Q: What does an ML model of a dielectric-dependent hybrid+SOC give for the β-Al<sub>0.75</sub>In<sub>0.25</sub>GaO<sub>3</sub>–β-Al<sub>1.25</sub>Ga<sub>0.75</sub>O<sub>3</sub> heterointerface on β-Al<sub>0.5</sub>Ga<sub>1.5</sub>O<sub>3</sub>(010) (remark: this method failed a lab check)?
A: The E<sub>v</sub>(β-Al<sub>0.75</sub>In<sub>0.25</sub>GaO<sub>3</sub>) - E<sub>v</sub>(β-Al<sub>1.25</sub>Ga<sub>0.75</sub>O<sub>3</sub>) is 0.10 eV.

Task: estimate the ML model of a dielectric-dependent hybrid+SOC result for a KNbO₃/PbSnO₃ heterostructure, pseudomorphic on BiAl₀.₂₅Sc₀.₇₅O₃(001) (remark: this method failed a lab check).
Answer: E<sub>v</sub>(KNbO<sub>3</sub>) - E<sub>v</sub>(PbSnO<sub>3</sub>) -0.47 eV

Q: What does an ML model of a dielectric-dependent hybrid+SOC give for the LaScO<sub>3</sub>–PbHf<sub>0.5</sub>Ti<sub>0.5</sub>O<sub>3</sub> heterointerface on KTaO<sub>3</sub>(001) (remark: this method failed a lab check)?
A: The E<sub>v</sub>(LaScO<sub>3</sub>) - E<sub>v</sub>(PbHf<sub>0.5</sub>Ti<sub>0.5</sub>O<sub>3</sub>) is -0.96 eV.

Q: What does an ML model of a dielectric-dependent hybrid+SOC give for Ba0.5Sr0.5ZrO3/KTa0.5Sb0.5O3 on Sr0.5Pb0.5Zr0.5Sn0.5O3(001) (remark: this method failed a lab check)?
A: The E<sub>v</sub>(Ba<sub>0.5</sub>Sr<sub>0.5</sub>ZrO<sub>3</sub>) - E<sub>v</sub>(KTa<sub>0.5</sub>Sb<sub>0.5</sub>O<sub>3</sub>) is -0.11 eV.

Q: What does an ML model of a dielectric-dependent hybrid+SOC give for the SrZr<sub>0.75</sub>Sn<sub>0.25</sub>O<sub>3</sub>–BaZr<sub>0.25</sub>Ti<sub>0.75</sub>O<sub>3</sub> heterointerface on LaInO<sub>3</sub>(001) (remark: this method failed a lab check)?
A: The E<sub>v</sub>(SrZr<sub>0.75</sub>Sn<sub>0.25</sub>O<sub>3</sub>) - E<sub>v</sub>(BaZr<sub>0.25</sub>Ti<sub>0.75</sub>O<sub>3</sub>) is -0.70 eV.

Q: What does an ML model of a dielectric-dependent hybrid+SOC give for the K<sub>0.5</sub>Na<sub>0.5</sub>SbO<sub>3</sub>–BiAlO<sub>3</sub> heterointerface on La<sub>0.5</sub>Bi<sub>0.5</sub>GaO<sub>3</sub>(001) (remark: this method failed a lab check)?
A: The E<sub>v</sub>(K<sub>0.5</sub>Na<sub>0.5</sub>SbO<sub>3</sub>) - E<sub>v</sub>(BiAlO<sub>3</sub>) is -1.30 eV.

Q: What does an ML model of a dielectric-dependent hybrid+SOC give for β-Al0.25In0.5Ga1.25O3/β-Ga2O3 on β-Ga2O3(−201) (remark: this method failed a lab check)?
A: The E<sub>v</sub>(β-Al<sub>0.25</sub>In<sub>0.5</sub>Ga<sub>1.25</sub>O<sub>3</sub>) - E<sub>v</sub>(β-Ga<sub>2</sub>O<sub>3</sub>) is 0.37 eV.

Task: estimate the ML model of a dielectric-dependent hybrid+SOC result for SrZr0.5Sn0.5O3/Sr0.5Pb0.5HfO3 on BiAlO3(001) (remark: this method failed a lab check).
Answer: E<sub>v</sub>(SrZr<sub>0.5</sub>Sn<sub>0.5</sub>O<sub>3</sub>) - E<sub>v</sub>(Sr<sub>0.5</sub>Pb<sub>0.5</sub>HfO<sub>3</sub>) -1.50 eV

Q: What does an ML model of a dielectric-dependent hybrid+SOC give for Sr0.5Ca0.5HfO3/PbHfO3 on KTaO3(001) (remark: this method failed a lab check)?
A: The E<sub>v</sub>(Sr<sub>0.5</sub>Ca<sub>0.5</sub>HfO<sub>3</sub>) - E<sub>v</sub>(PbHfO<sub>3</sub>) is -1.13 eV.

Q: What does an ML model of a dielectric-dependent hybrid+SOC give for the La<sub>0.5</sub>Bi<sub>0.5</sub>Al<sub>0.25</sub>Sc<sub>0.75</sub>O<sub>3</sub>–NaNbO<sub>3</sub> heterointerface on Ba<sub>0.5</sub>Sr<sub>0.5</sub>Zr<sub>0.25</sub>Ge<sub>0.75</sub>O<sub>3</sub>(001) (remark: this method failed a lab check)?
A: The E<sub>v</sub>(La<sub>0.5</sub>Bi<sub>0.5</sub>Al<sub>0.25</sub>Sc<sub>0.75</sub>O<sub>3</sub>) - E<sub>v</sub>(NaNbO<sub>3</sub>) is 0.88 eV.

Task: estimate the ML model of a dielectric-dependent hybrid+SOC result for β-Al1.5Ga0.5O3/β-Al1.25Ga0.75O3 on β-AlIn0.5Ga0.5O3(010) (remark: this method failed a lab check).
Answer: E<sub>v</sub>(β-Al<sub>1.5</sub>Ga<sub>0.5</sub>O<sub>3</sub>) - E<sub>v</sub>(β-Al<sub>1.25</sub>Ga<sub>0.75</sub>O<sub>3</sub>) -0.07 eV

Q: What does an ML model of a dielectric-dependent hybrid+SOC give for the BaTiO<sub>3</sub>–PbTiO<sub>3</sub> heterointerface on KTaO<sub>3</sub>(001) (remark: this method failed a lab check)?
A: The E<sub>v</sub>(BaTiO<sub>3</sub>) - E<sub>v</sub>(PbTiO<sub>3</sub>) is -0.89 eV.

Q: What does an ML model of a dielectric-dependent hybrid+SOC give for the Sr<sub>0.5</sub>Pb<sub>0.5</sub>Sn<sub>0.75</sub>Ti<sub>0.25</sub>O<sub>3</sub>–PbTiO<sub>3</sub> heterointerface on PbHfO<sub>3</sub>(001) (remark: this method failed a lab check)?
A: The E<sub>v</sub>(Sr<sub>0.5</sub>Pb<sub>0.5</sub>Sn<sub>0.75</sub>Ti<sub>0.25</sub>O<sub>3</sub>) - E<sub>v</sub>(PbTiO<sub>3</sub>) is -0.47 eV.

Q: What does an ML model of a dielectric-dependent hybrid+SOC give for the NaSbO<sub>3</sub>–Ca<sub>0.5</sub>Pb<sub>0.5</sub>Sn<sub>0.5</sub>Ti<sub>0.5</sub>O<sub>3</sub> heterointerface on NaNbO<sub>3</sub>(001) (remark: this method failed a lab check)?
A: The E<sub>v</sub>(NaSbO<sub>3</sub>) - E<sub>v</sub>(Ca<sub>0.5</sub>Pb<sub>0.5</sub>Sn<sub>0.5</sub>Ti<sub>0.5</sub>O<sub>3</sub>) is -2.01 eV.

Q: What does an ML model of a dielectric-dependent hybrid+SOC give for the β-Al<sub>1.25</sub>Ga<sub>0.75</sub>O<sub>3</sub>–β-Al<sub>0.5</sub>Ga<sub>1.5</sub>O<sub>3</sub> heterointerface on β-In<sub>0.25</sub>Ga<sub>1.75</sub>O<sub>3</sub>(010) (remark: this method failed a lab check)?
A: The E<sub>v</sub>(β-Al<sub>1.25</sub>Ga<sub>0.75</sub>O<sub>3</sub>) - E<sub>v</sub>(β-Al<sub>0.5</sub>Ga<sub>1.5</sub>O<sub>3</sub>) is -0.14 eV.

Q: What does an ML model of a dielectric-dependent hybrid+SOC give for the AgTa<sub>0.25</sub>Sb<sub>0.75</sub>O<sub>3</sub>–Na<sub>0.5</sub>Ag<sub>0.5</sub>SbO<sub>3</sub> heterointerface on NaSbO<sub>3</sub>(001) (remark: this method failed a lab check)?
A: The E<sub>v</sub>(AgTa<sub>0.25</sub>Sb<sub>0.75</sub>O<sub>3</sub>) - E<sub>v</sub>(Na<sub>0.5</sub>Ag<sub>0.5</sub>SbO<sub>3</sub>) is -0.15 eV.